Surrogate-model predictions

| compound | symmetry | case | theory | result |
|---|---|---|---|---|
| 4H-SiC | - | complex of Pt at the Si position and Sb at the C position | ML-predicted HSE | binding energy Eb (neutral defects, positive = bound) 2.92 eV |
| HfZrO4 | Pc | vacancy of Hf next to interstitial Na, an ordered alloy | estimated HSE | binding energy Eb (Fermi level at the host's own trapped hole's level, positive = bound) 1.73 eV |
| Si | - | complex of a Pt substitutional and interstitial Co | ML-estimated HSE | binding energy Eb (neutral defects, positive = bound) 1.24 eV |
| rutile SnO2 | - | complex of Ni at the Sn position and interstitial N | ML-estimated HSE | binding energy Eb (p-type limit, EF = Ev, positive = bound) 1.1 eV |
| α-Al2O3 | R-3c | complex of Li at the Al position and P at the O position | estimated HSE | binding energy Eb ((Li_Al–P_O)^••• from Li_Al^× + P_O^•••, positive = bound) 5.57 eV |
| zircon (ZrSiO4) | - | complex of Li at the Si position and a vacancy on the Si sublattice | ML-predicted HSE | binding energy Eb ((Li_Si–V_Si)′′ from Li_Si′′ + V_Si^×, positive = bound) 1.3 eV |
| m-HfO2 | - | complex of La at the Hf position and Se at the O position | estimated HSE | binding energy Eb ((La_Hf–Se_O)^••• from La_Hf′ + Se_O^••••, positive = bound) 1.46 eV |
| rhombohedral LaAlO3 | R-3c | complex of Ag at the Al position and interstitial Li | ML-HSE | binding energy Eb ((Ag_Al–Li_i)^• from Ag_Al^× + Li_i^•, positive = bound) 0.4 eV |
| rutile GeO2 | P42/mnm | F on O's site next to interstitial vanadium (V, which isn't a vacancy) | surrogate HSE | binding energy Eb ((F_O–vanadium_i)^× from F_O^• + vanadium_i^× + e⁻, positive = bound) 0.53 eV |
| cubic BAs | F-43m | complex of an As-on-B antisite defect and Ge at the B position | surrogate HSE | binding energy Eb ((As_B–Ge_B)^•• from As_B^• + Ge_B^•, positive = bound) -0.46 eV |
| GaN | - | complex of La at the Ga position and interstitial F | ML-HSE | binding energy Eb ((La_Ga–F_i)^× from La_Ga^× + F_i^×, positive = bound) 0.85 eV |
| ceria (CeO2) | Fm-3m | Ca on Ce's site next to Zn on Ce's site | surrogate HSE | binding energy Eb ((Ca_Ce–Zn_Ce)′′ from Ca_Ce′′ + Zn_Ce^×, positive = bound) 0.85 eV |